Calculated results with some random noise added

| formula | system | method | migration barrier (in all three dimensions) [eV] |
|---|---|---|---|
| rock-salt MgO | interstitial Zn atoms in charge state 0 | approximate r2SCAN | 1 |